{"formula": "amorphous SiO2/HfO2 with an oxide layer of 75% Rb and 25% Mg", "xc": "ML-DFT-r2SCAN", "remark": "a learned potential made the glass; this method failed a lab check; the HfO2 is largely crystalline", "threshold voltage shift ΔVth [V]": -1.79}
{"formula": "amorphous Zn61Ge21Mg9Ga9 oxide", "xc": "ML-DFT-r2SCAN", "remark": "a learned potential made the glass", "static dielectric constant ε0": 11}
{"formula": "Th (111)/ScAlO3 (100) interface", "xc": "ML-r2SCAN+rVV10 with HSE06 band edges", "remark": "this method failed a lab check", "n-type SBH [eV]": 1.8}
{"formula": "Tl3GeS3", "sg": "P-1, no. 2", "case": "(101) surface", "xc": "ML-r2SCAN+rVV10", "IP [eV]": 4.8}
{"formula": "GaSb/In0.375Al0.4375Ga0.1875Sb on InP(110)", "xc": "ML-HSE06+SOC", "remark": "this method failed a lab check", "valence-band offset (GaSb minus In0.375Al0.4375Ga0.1875Sb) [eV]": 0.1}
{"formula": "ZrRuSi/diamond (110) metal-semiconductor junction", "xc": "ML-DFT-r2SCAN", "specific interfacial energy [J/m²]": 3.9}
{"formula": "β-AlIn0.5Ga0.5O3/β-Al1.5Ga0.5O3, pseudomorphic on β-Ga2O3(001)", "xc": "an ML model of a dielectric-dependent hybrid+SOC", "remark": "this method failed a lab check", "conduction-band offset (β-Al1.5Ga0.5O3 minus β-AlIn0.5Ga0.5O3) [eV]": 1.1}
{"formula": "Rb2PdTeO5", "sg": "Cmcm, no. 63", "xc": "ML-DFT-HSE06", "estimated energy gap [eV]": 3.2}
{"formula": "WN (10-10) on a CuInS2 (110) substrate", "xc": "ML-r2SCAN+rVV10", "remark": "this method failed a lab check", "work of separation [J/m²]": 0.6}
{"formula": "Al (100)/KErS2 (0001) interface", "xc": "ML-r2SCAN+rVV10 with HSE06 band edges", "remark": "this method failed a lab check; 4f levels left out", "n-type SBH [eV]": 3.0}
{"formula": "PbHf0.25Sn0.75O3/SrTiO3, pseudomorphic on PbHfO3(001)", "xc": "an ML model of a dielectric-dependent hybrid+SOC", "remark": "this method failed a lab check", "conduction-band offset (SrTiO3 minus PbHf0.25Sn0.75O3) [eV]": -0.6}
{"formula": "Mo2N (001)/tetragonal PbTiO3 (100) interface", "xc": "ML-r2SCAN+rVV10 with HSE06 band edges", "remark": "this method failed a lab check", "n-type SBH [eV]": 0.3}